Estimates, from a fitted model

The ML-estimated coefficient of linear thermal expansion of Ga1.22Fe0.78O3 is 8.8 10⁻⁶/K at ambient temperature. Ni₀.₉Zn₀.₁? ML-estimated CTE is 14.2 10⁻⁶/K.